A dilute Pt solute in hexagonal Hf in P6_3/mmc, #194 was studied in ML-r2SCAN, where its solution energy relative to the elemental solute equals -0.97 eV.